Estimates, from a fitted model

ML-estimated band gap energy [eV]:
Er$_{0.95}$Mn$_{0.05}$Ni$_{0.96}$Sb (F$\bar{4}$3m), 0.21
RbErSiTe$_{4}$, 1.5
GeNb$_{2}$Te$_{3}$, 0.25
ZnI$_{1.85}$Cl$_{0.15}$O$_{6}$, 4.0
NH$_{18}$Si$_{2}$C$_{6}$PI$_{2}$, 4.2
Cs$_{9}$K$_{2}$Cd$_{2}$B$_{3}$As$_{8}$, 1.5
Mn$_{0.01}$Sn$_{0.99}$O$_{2}$, 3.8
Co0.92Mn0.08As3 (Im-3), 0.31
GdPtO$_{3}$, 1.3
CaHfGeO$_{5}$ (C2/c), 5.3
VPS, 0.38
BP$_{0.94}$Sb$_{0.06}$ (F$\bar{4}$3m), 2.0
Al$_{2}$Te$_{2}$H$_{4}$I$_{2}$O$_{9}$F$_{2}$, 3.5
Nb$_{1.6}$V$_{0.4}$PdS$_{6}$, 0.8
CaSrCdSb$_{2}$, 0.9
Ba$_{0.6}$Mg$_{0.4}$S, 3.7
K$_{2}$Si$_{3}$Hf$_{2}$FeTe$_{12}$, 0.75
TbCeS$_{3}$, 1.3
SrTiO$_{2.99}$S$_{0.01}$, 3.2
KTaTiMo$_{3}$O$_{11}$, 1.1
Mg4Co0.005Ge0.94Sb0.06S6, 3.0
La3AlCuTe7, 1.2
InSiTe (R$\bar{3}$m), 1.2
BaEu$_{2}$Ni$_{2}$O$_{6}$, 2.4